Estimated by a model fitted to DFT

Formula & Space group & Case & Theory & Result \\
\hline
polar orthorhombic hafnium oxide & Pca2₁, #29 & Ti_Hf-Naᵢ complex & surrogate HSE06 hybrid DFT & binding energy (positive if they attract) (Ti_Hf(-1) + Na_i(+1) → Ti_Hf–Na_i(0)) 0.64 eV \\
4H-silicon carbide & - & Au_Si-C_Si complex & surrogate HSE06 hybrid DFT & binding energy (positive if they attract) (Au_Si(+1) + C_Si(0) → Au_Si–C_Si(+1)) 0.52 eV \\
zinc-blende gallium antimonide & F4̄3m, #216 & Be_Ga-Mnᵢ complex & surrogate HSE06 hybrid DFT & binding energy (positive if they attract) (Fermi level at the conduction band's bottom) 0.21 eV \\
beta-silicon nitride & P6₃/m, #176 & Hf_Si-V_N complex & ML-estimated HSE06 hybrid DFT & binding energy (positive if they attract) (Hf_Si(0) + v_N(-1) → Hf_Si–v_N(-1)) 2.04 eV \\